# Predictions of a model fitted to DFT (not first-principles results)

(211)-oriented TlGeI3 surface (Pm-3m, No. 221) by ML-r2SCAN meta-GGA → ionisation energy 5.42 eV
zinc aluminum selenide Zn2Al2Se5 (C2, No. 5), (101) face by ML-r2SCAN+rVV10 → ionisation energy 6.16 eV
(001)-oriented CdP2NF2 surface (P-1, No. 2) by ML-r2SCAN+rVV10 → ionisation energy 5.46 eV
MgGa2TiN4 (Pmn21), (110) surface by ML-r2SCAN meta-GGA → ionisation energy 5.35 eV
HfSn2S6 (P-31m), (2-1-12) surface by ML-r2SCAN meta-GGA → ionisation energy 6.53 eV
(111)-oriented HgLi2AsI6 surface (Fm-3m, No. 225) by ML-r2SCAN+rVV10 → ionisation energy 6.05 eV
U(P2S6)2 (I41/a), (001) surface by ML-r2SCAN+rVV10 → ionisation energy 6.20 eV
iron indium telluride FeInTe3 (Pna21, No. 33), (100) face by ML-r2SCAN meta-GGA → ionisation energy 5.15 eV
(10-10)-oriented InLaI2Br4 surface (R32, No. 155) by ML-r2SCAN meta-GGA → ionisation energy 7.14 eV
AgAl5S8 (P-4), (100) surface by ML-r2SCAN meta-GGA → ionisation energy 6.22 eV
(010)-oriented K3BN2 surface (Fmm2, No. 42) by ML-r2SCAN+rVV10 → ionisation energy 1.56 eV
(100)-oriented CdSm14P4O32 surface (C2/c, No. 15) by ML-r2SCAN+rVV10 (remark: 4f levels left out) → ionisation energy 5.35 eV